Crystal & Space group & Theory & Remark & Result \\
\hline
Mg$_3$Al$_2$GaCu$_6$As$_9$(0001) slab & R3m, No. 160 & ML-r2SCAN meta-GGA & - & adsorption energy of OH by r2SCAN -0.52 eV \\
MgSe/AlAs interface on a (110) GaAs substrate & - & ML-HSE06 + spin-orbit coupling & this method failed a lab check & electron barrier from the first layer into the second -0.06 eV \\
C$_{11}$H$_{11}$BrN$_2$S$_2$ & P2$_1$, No. 4 & ML-HSE06 hybrid DFT & - & predicted band gap 3.62 eV \\
a-Hf$_{0.79}$Sr$_{0.17}$Sc$_{0.04}$O$_{0.72}$N$_{0.72}$ & - & ML-r2SCAN meta-GGA & a learned potential made the glass & static dielectric constant 21.2 \\